Machine-learning estimates, not calculations

ZrO2 [P42/nmc], C_int [+2], tetragonal | ML-HSE06 | migration barrier: 1.32 eV